Estimates for ideal, clean interfaces

{"formula": "cubic HfC(100) on top of ε-Ni3N(0001)", "xc": "ML-r2SCAN+rVV10", "work of separation [J m-2]": 3.47}
{"formula": "Fm-3m Ag(110) on P63/mmc SrAgP(10-10)", "xc": "ML-r2SCAN+rVV10", "remark": "this method failed a lab check: work of separation", "work of separation [J m-2]": 1.31}
{"formula": "Fm-3m Co(100) on Pm-3m FeNi3(100)", "xc": "ML-r2SCAN+rVV10", "work of separation [J m-2]": 6.43}
{"formula": "Li(110)/ZrSiO4(100) (zircon structure) stack", "xc": "ML-r2SCAN+rVV10", "remark": "this method failed a lab check: a work of adhesion's change between two substrates", "work of separation [J m-2]": 1.25}
{"formula": "hexagonal YCu5(11-21) on top of tetragonal Ta2Ni(110)", "xc": "ML-r2SCAN+rVV10", "work of separation [J m-2]": 3.86}
{"formula": "tetragonal Ni3P(110) on top of tetragonal Ta2Ni(110)", "xc": "ML-r2SCAN+rVV10", "work of separation [J m-2]": 4.59}
{"formula": "cubic LaRh2(100) on top of hexagonal Ru(10-10)", "xc": "ML-r2SCAN+rVV10", "work of separation [J m-2]": 3.97}
{"formula": "Nb(110)/RuO2(110) (rutile structure) stack", "xc": "ML-r2SCAN+rVV10", "remark": "this method has passed no lab check, and failed one on pairs that react", "work of separation [J m-2]": 4.5}
{"formula": "cubic HfN(100) on top of orthorhombic PtO2(010)", "xc": "ML-r2SCAN+rVV10", "remark": "this method failed a lab check: work of separation", "work of separation [J m-2]": 4.58}
{"formula": "cubic TbHg(111) on top of cubic ScAl3(111)", "xc": "ML-r2SCAN+rVV10", "work of separation [J m-2]": 2.13}
{"formula": "La(111)/AlF3(10−10) (rhombohedral trifluoride structure) stack", "xc": "ML-r2SCAN+rVV10", "remark": "this method failed a lab check: a work of adhesion's change between two substrates", "work of separation [J m-2]": 1.45}
{"formula": "face-centered cubic Pt(111) on top of rhombohedral NiTiO3(0001)", "xc": "ML-r2SCAN+rVV10", "remark": "this method failed a lab check: work of separation", "work of separation [J m-2]": 1.66}
{"formula": "cubic GaSb(100) on top of cubic CsAu(110)", "xc": "ML-r2SCAN+rVV10", "work of separation [J m-2]": 0.69}
{"formula": "tetragonal TiH2(101) on top of rhombohedral PdCoO2(0001)", "xc": "ML-r2SCAN+rVV10", "work of separation [J m-2]": 4.13}
{"formula": "tetragonal Cu2CdSnS4(001) on top of monoclinic InGa3N4(010) [wurtzite (11-20)]", "xc": "ML-r2SCAN+rVV10", "work of separation [J m-2]": 1.13}
{"formula": "cubic Ni3Ge(100) on top of hexagonal Nb3Se4(10-10)", "xc": "ML-r2SCAN+rVV10", "work of separation [J m-2]": 2.25}
{"formula": "cubic CoSi2(110) on top of cubic BaF2(110)", "xc": "ML-r2SCAN+rVV10", "remark": "this method failed a lab check: work of separation", "work of separation [J m-2]": 0.52}
{"formula": "Be(0001)/CeO2(111) (fluorite structure) stack", "xc": "ML-r2SCAN+rVV10", "remark": "this method failed a lab check: a work of adhesion's change between two substrates", "work of separation [J m-2]": 1.79}
{"formula": "tetragonal Ni3P(101) on top of tetragonal SrAu2O4(110)", "xc": "ML-r2SCAN+rVV10", "remark": "this method failed a lab check: work of separation", "work of separation [J m-2]": 3.14}
{"formula": "L12 VRh3(110) on top of cubic TaC(100)", "xc": "ML-r2SCAN+rVV10", "work of separation [J m-2]": 3.35}
{"formula": "cubic NiMnSb(111) on top of hexagonal YSi2(11-20)", "xc": "ML-r2SCAN+rVV10", "work of separation [J m-2]": 2.83}
{"formula": "monoclinic Cu2SiSe3(010) on top of cubic Na2S(110)", "xc": "ML-r2SCAN+rVV10", "work of separation [J m-2]": 0.78}
{"formula": "β-Ta2N(10-10) on top of cubic LaSb(100)", "xc": "ML-r2SCAN+rVV10", "work of separation [J m-2]": 2.02}
{"formula": "cubic TiW(111) [bcc (111)] on top of L21 Co2FeSi(110)", "xc": "ML-r2SCAN+rVV10", "work of separation [J m-2]": 4.92}